- Nb(110) deposited on Mg-ended KMgF3(001): ML-r²SCAN+rVV10 with HSE06 band edges electron Schottky barrier 3.5 eV
- Bi(0001) deposited on NaTaO3(010): ML-r²SCAN+rVV10 with HSE06 band edges electron Schottky barrier 1.1 eV
- NiAl(110) on SiC(110) (zinc blende structure): ML-r²SCAN+rVV10 with HSE06 band edges electron Schottky barrier 0.6 eV
- Be(0001) deposited on ZnO(10−10): ML-r²SCAN+rVV10 with HSE06 band edges electron Schottky barrier -0.1 eV
- Au(001) deposited on Li3PO4(110): ML-r²SCAN+rVV10 with HSE06 band edges electron Schottky barrier 5.2 eV
- Pt(001) on KBr(001) (rock salt structure): ML-r²SCAN+rVV10 with HSE06 band edges electron Schottky barrier 2.7 eV
- Fe(110) on CaF2(111) (fluorite structure): ML-r²SCAN+rVV10 with HSE06 band edges electron Schottky barrier 3.4 eV
- Bi(0001) deposited on MgSiN2(100): ML-r²SCAN+rVV10 with HSE06 band edges electron Schottky barrier 3.3 eV
- RuAl(110) deposited on LaScO3(100): ML-r²SCAN+rVV10 with HSE06 band edges electron Schottky barrier 2.3 eV
- Ni(111) deposited on LaOBr(001): ML-r²SCAN+rVV10 with HSE06 band edges electron Schottky barrier 1.4 eV
- TiN(001) on K-ended KMgF3(001) (cubic perovskite structure): ML-r²SCAN+rVV10 with HSE06 band edges electron Schottky barrier 3.0 eV
- Pt3Sn(111) deposited on rutile-structured GeO2(110): ML-r²SCAN+rVV10 with HSE06 band edges electron Schottky barrier 0.7 eV
- Zn(0001) deposited on LiCl(110): ML-r²SCAN+rVV10 with HSE06 band edges electron Schottky barrier 3.9 eV
- CuAu(101) on Ga2O3(100) (β-gallia structure): ML-r²SCAN+rVV10 with HSE06 band edges electron Schottky barrier 0.8 eV
- In(101) on Ta3N5(011) (pseudobrookite structure): ML-r²SCAN+rVV10 with HSE06 band edges electron Schottky barrier 0.0 eV
- Mg(0001) deposited on YTaO4(010): ML-r²SCAN+rVV10 with HSE06 band edges electron Schottky barrier 0.6 eV
- Cu(111) deposited on LaInO3(001): ML-r²SCAN+rVV10 with HSE06 band edges electron Schottky barrier 1.6 eV
- Bi(0001) deposited on YF3(001): ML-r²SCAN+rVV10 with HSE06 band edges electron Schottky barrier 4.4 eV
- Zn(0001) deposited on SnO2(110): ML-r²SCAN+rVV10 with HSE06 band edges electron Schottky barrier -0.4 eV
- Rh(111) deposited on BAs(110): ML-r²SCAN+rVV10 with HSE06 band edges electron Schottky barrier 1.6 eV
- Al(111) deposited on SrO(110): ML-r²SCAN+rVV10 with HSE06 band edges electron Schottky barrier 0.8 eV
- CoAl(110) deposited on tetragonal zirconia-structured ZrO2(001): ML-r²SCAN+rVV10 with HSE06 band edges electron Schottky barrier 1.3 eV
- TiAl(101) deposited on BaWO4(001): ML-r²SCAN+rVV10 with HSE06 band edges electron Schottky barrier 1.4 eV
- Bi(0001) deposited on Ta3N5(110): ML-r²SCAN+rVV10 with HSE06 band edges electron Schottky barrier 0.5 eV